| crystal | symmetry | system | functional | remark | result |
|---|---|---|---|---|---|
| 1L molybdenum disulfide in contact with niobium(110) | - | - | ML-r2SCAN+rVV10 with HSE06 band edges | this method failed a lab check | n-SBH 0.80 eV |
| ZnIn2GeP4 | Pmn21 | temperature: 300 | ML-r2SCAN+rVV10 | - | direction-averaged phonon thermal conductivity of the isotopically pure crystal at 300 K from the Boltzmann transport equation with r2SCAN 33 W/m-K |
| LaTi3O6 | P21/m | - | ML-r2SCAN+U | - | formation enthalpy -3.34 eV atom⁻¹ |
| silver thioarsenate (110)/rhombohedral alumina(0001) interface | - | - | ML-r2SCAN+rVV10 with HSE06 band edges | - | VBM of Ag3AsS4 relative to Al2O3 1.54 eV |